Surrogate-model predictions

ML-estimated r2SCAN+rVV10 gives the PtGe2(110)/NdCd(111) interface an ideal work of separation of 2.58 J m⁻².

ML-estimated r2SCAN+rVV10 gives Hf(0001) on TaN-ended Ta2N(10−11) (ε-Fe2N structure) (remark: this method has passed no lab check, and failed one on pairs that react) an ideal work of separation of 3.83 J m⁻².